Estimated by a model fitted to DFT

monoclinic gallia, B–I complex (B_Ga–I_O) by ML-predicted HSE => pair binding energy ((B_Ga–I_O)^•••• formed from B_Ga^• + I_O^•••, energy cost of separating the pair) 1.14 eV
α-quartz silicon dioxide (space group P3221, No. 154), Cu–Cu complex (Cu_i–Cu_i) by ML-predicted HSE => pair binding energy (neutral pair from neutral constituents, energy cost of separating the pair) 3.8 eV
o-hafnium dioxide (space group Pca21, No. 29), Ca–Mg complex (Ca_Hf–Mg_Hf) by ML-predicted HSE => pair binding energy (neutral pair from neutral constituents, energy cost of separating the pair) 1.32 eV
cubic diamond (carbon), Bi–H complex (Bi_C–H_i) by estimated HSE => pair binding energy (neutral pair from neutral constituents, energy cost of separating the pair) 2.04 eV
Si (elemental silicon), Bi–Cl complex (Bi_Si–Cl_i) by estimated HSE => pair binding energy (neutral pair from neutral constituents, energy cost of separating the pair) 0.58 eV
ordered Hf0.5Zr0.5O2 (space group Pc, No. 7), Cd–Cd complex (Cd_Zr–Cd_Zr), an ordered alloy by ML-predicted HSE => pair binding energy ((Cd_Zr–Cd_Zr)^× formed from Cd_Zr^× + Cd_Zr^×, energy cost of separating the pair) 0.82 eV
alpha-Al2O3 (space group R-3c), Se on O's site next to W on Al's site by ML-predicted HSE => pair binding energy ((Se_O–W_Al)^× formed from Se_O^× + W_Al^×, energy cost of separating the pair) 0.69 eV
4H-SiC (space group P63mc), Zr on Si's site next to interstitial C by ML-predicted HSE => pair binding energy (neutral pair from neutral constituents, energy cost of separating the pair) 0.9 eV
Si2N2O (disilicon dinitride oxide) (space group Cmc21, No. 36), O–Fe complex (O_N–Fe_i) by ML-estimated HSE => pair binding energy (Fermi level at the valence band maximum, energy cost of separating the pair) -1.62 eV
baddeleyite (zirconium oxide), Ba–Si complex (Ba_Zr–Si_O) by ML-HSE => pair binding energy ((Ba_Zr–Si_O)^•••• formed from Ba_Zr′′ + Si_O^••••••, energy cost of separating the pair) 3.69 eV
MgO (space group Fm-3m), Zr on Mg's site next to interstitial N by surrogate HSE => pair binding energy ((Zr_Mg–N_i)^• formed from Zr_Mg^•• + N_i′, energy cost of separating the pair) 1.81 eV
GaN (gallium(III) nitride), Cu–Be complex (Cu_Ga–Be_i) by estimated HSE => pair binding energy (neutral pair from neutral constituents, energy cost of separating the pair) 7.01 eV